# Output of a DFT surrogate for real and hypothetical materials (not calculations)

C15H13ClO5 [P-1]
functional: ML-r²SCAN
static permittivity: 4.14

FrSiON [P-1]
functional: ML-r2SCAN+U and PBEsol+U
static permittivity: 10.0

Pr2P20Os2O35 [I4/mmm]
functional: ML-r2SCAN+U and HSE06
static permittivity: 5.99

C12H18N4 [P21/c]
functional: ML-r²SCAN
static permittivity: 3.81

ordered K0.4Na0.6TlRe2O8 [P21]
functional: ML-r²SCAN
static permittivity: 8.2

La3Al5O12 [P1]
functional: ML-r2SCAN and HSE06
static permittivity: 13.6

Cd4ZnSe5 [R3m]
functional: ML-r2SCAN and r2SCAN+rVV10
static permittivity: 9.9

RbHgAlF6 [P312]
functional: ML-r2SCAN and HSE06
static permittivity: 6.12

K5Mn3O6 [I-42d]
functional: ML-r2SCAN+U and HSE06
static permittivity: 9.5

MnIrF6 [R-3]
functional: ML-r2SCAN+U and HSE06
static permittivity: 5.43

Ba4Fe6O12Se [I-43m]
functional: ML-r²SCAN
static permittivity: 14.7

CdVSbO6 [I-42m]
functional: ML-r2SCAN+U and HSE06
static permittivity: 19.8

MgPSe3I [P-1]
functional: ML-r2SCAN and r2SCAN+rVV10
static permittivity: 7.4

Y3Ti3NbPo3O19 [P-1]
functional: ML-r²SCAN
static permittivity: 42.2

Ba3Sc2F12 [P4/mbm]
functional: ML-r²SCAN
static permittivity: 10.5

Sr2GdFeBi4O11 [I4/mcm]
functional: ML-r2SCAN+U and HSE06
static permittivity: 33.3